# A fitted model's guesses for real and hypothetical materials (not simulated directly)

When Fd-3m Si(110) on Pnma SrV2O6(100) is calculated with ML-r2SCAN+rVV10 with HSE06 band edges, the ΔEc (Si relative to SrV₂O₆) is 0.17 eV. When P2/c YTaO4(001) on Cmc21 Bi2SiO5(110), fit 2 is calculated with ML-r2SCAN+rVV10 with HSE06 band edges, the ΔEc (YTaO₄ relative to Bi₂SiO₅) is 0.84 eV. We ran ML-r2SCAN+rVV10 with HSE06 band edges on orthorhombic Ag₂O₃(010) grown on tetragonal AgGaS₂(110) and found that its ΔEc (Ag₂O₃ relative to AgGaS₂) is -1.37 eV. We ran ML-r2SCAN+rVV10 with HSE06 band edges on orthorhombic MoO₃(100) grown on hexagonal WSe₂(0001) and found that its ΔEc (MoO₃ relative to WSe₂) is -1.02 eV. When rhombohedral Ca₂AsI(10-14) grown on cubic PbS(100) is calculated with ML-r2SCAN+rVV10 with HSE06 band edges, the ΔEc (Ca₂AsI relative to PbS) is 1.53 eV. When hexagonal CrSi₂(10-10) grown on cubic SiC₂N₄(100) is calculated with ML-r2SCAN+rVV10 with HSE06 band edges, the ΔEc (CrSi₂ relative to SiC₂N₄) is -2.04 eV. When eulytite-type Bi₄Ge₃O₁₂(110) grown on cubic C(110) is calculated with ML-r2SCAN+rVV10 with HSE06 band edges, the ΔEc (Bi₄Ge₃O₁₂ relative to C) is -1.53 eV. We ran ML-r2SCAN+rVV10 with HSE06 band edges on P63/mmc MnTe(10-12) on P-31m CaSb2O6(10-11) and found that its ΔEc (MnTe relative to CaSb₂O₆) is 0.20 eV. When orthorhombic SrCaGe(001) grown on monoclinic Y₂MoO₆(100) is calculated with ML-r2SCAN+rVV10 with HSE06 band edges, the ΔEc (SrCaGe relative to Y₂MoO₆) is 0.29 eV. We ran ML-r2SCAN+rVV10 with HSE06 band edges on cubic ZnSe(110) grown on trigonal HfS₂(0001) and found that its ΔEc (ZnSe relative to HfS₂) is 1.23 eV. When antifluorite Na₂Te(110) grown on monoclinic BiVO₄(010) is calculated with ML-r2SCAN+rVV10 with HSE06 band edges, the ΔEc (Na₂Te relative to BiVO₄) is 1.35 eV. We ran ML-r2SCAN+rVV10 with HSE06 band edges on Pnnm CaCl2(110) on F-43m BN(110) and found that its ΔEc (CaCl₂ relative to BN) is 0.37 eV. When orthorhombic ZnSiN₂(100) grown on cubic SrTiO₃(110) is calculated with ML-r2SCAN+rVV10 with HSE06 band edges, the ΔEc (ZnSiN₂ relative to SrTiO₃) is 2.76 eV. We ran ML-r2SCAN+rVV10 with HSE06 band edges on tetragonal ZrO₂(101) grown on cubic CdSe(110) and found that its ΔEc (ZrO₂ relative to CdSe) is 2.01 eV. We ran ML-r2SCAN+rVV10 with HSE06 band edges on rhombohedral Sb₂Te₃(0001) grown on orthorhombic Sr₂Ge(001) and found that its ΔEc (Sb₂Te₃ relative to Sr₂Ge) is -0.84 eV. We ran ML-r2SCAN+rVV10 with HSE06 band edges on monoclinic HfO₂(111) grown on tetragonal SnO₂(100) and found that its ΔEc (HfO₂ relative to SnO₂) is 3.29 eV. When trigonal Pr₂O₃(01-11) grown on cubic Ag₂O(100) is calculated with ML-r2SCAN+rVV10 with HSE06 band edges (remark: 4f levels left out), the ΔEc (Pr₂O₃ relative to Ag₂O) is 3.48 eV. When cubic SrF₂(111) grown on cubic Cu₃TaS₄(110) is calculated with ML-r2SCAN+rVV10 with HSE06 band edges, the ΔEc (SrF₂ relative to Cu₃TaS₄) is 1.88 eV. When rhombohedral BaSiF₆(11-20) grown on cubic Si(100) is calculated with ML-r2SCAN+rVV10 with HSE06 band edges, the ΔEc (BaSiF₆ relative to Si) is 2.93 eV. We ran ML-r2SCAN+rVV10 with HSE06 band edges on Fm-3m RbF(100) on Pna21 CdP2(100) and found that its ΔEc (RbF relative to CdP₂) is 1.41 eV. When orthorhombic Ca₂SiO₄(100) grown on trigonal Te(10-10) is calculated with ML-r2SCAN+rVV10 with HSE06 band edges, the ΔEc (Ca₂SiO₄ relative to Te) is 3.63 eV. When cubic Cs₂PbCl₆(111) grown on cubic BAs(111)B is calculated with ML-r2SCAN+rVV10 with HSE06 band edges, the ΔEc (Cs₂PbCl₆ relative to BAs) is -1.43 eV. When cubic Rb₂Se(111) grown on cubic AlP(110) is calculated with ML-r2SCAN+rVV10 with HSE06 band edges, the ΔEc (Rb₂Se relative to AlP) is 1.96 eV. We ran ML-r2SCAN+rVV10 with HSE06 band edges on hexagonal MoS₂(0001) grown on hexagonal Mg₃BN₃(10-10) and found that its ΔEc (MoS₂ relative to Mg₃BN₃) is -1.59 eV. We ran ML-r2SCAN+rVV10 with HSE06 band edges on P-3m1 Nd2O2S(01-11) on Pmc21 AlInN2(100) [wurtzite (11-20)] (remark: 4f levels left out) and found that its ΔEc (Nd₂O₂S relative to AlInN₂) is 0.84 eV. When orthorhombic Sr₃P₄(100) grown on cubic SrTiO₃(100) is calculated with ML-r2SCAN+rVV10 with HSE06 band edges, the ΔEc (Sr₃P₄ relative to SrTiO₃) is 0.91 eV. We ran ML-r2SCAN+rVV10 with HSE06 band edges on trigonal Li₂ZrF₆(10-11) grown on tetragonal Ca₂ZnN₂(110) and found that its ΔEc (Li₂ZrF₆ relative to Ca₂ZnN₂) is 0.65 eV. We ran ML-r2SCAN+rVV10 with HSE06 band edges on Pmn21 Cu2CdSiSe4(010) on Ibam SiSe2(010) and found that its ΔEc (Cu₂CdSiSe₄ relative to SiSe₂) is -0.23 eV. When P63/mmc WS2(0001) on P21 HfZrO4(10-2) [ferroelectric hafnia (210)] is calculated with ML-r2SCAN+rVV10 with HSE06 band edges, the ΔEc (WS₂ relative to HfZrO₄) is -2.34 eV. When cubic GeTe(100) grown on cubic Ca₃BiN(100) is calculated with ML-r2SCAN+rVV10 with HSE06 band edges, the ΔEc (GeTe relative to Ca₃BiN) is -0.63 eV. We ran ML-r2SCAN+rVV10 with HSE06 band edges on tetragonal HfO₂(001) grown on monoclinic Cu₂SiS₃(010) and found that its ΔEc (HfO₂ relative to Cu₂SiS₃) is 0.18 eV. We ran ML-r2SCAN+rVV10 with HSE06 band edges on fluorite CaF₂(111) grown on hexagonal Si₃N₄(0001) and found that its ΔEc (CaF₂ relative to Si₃N₄) is -1.12 eV.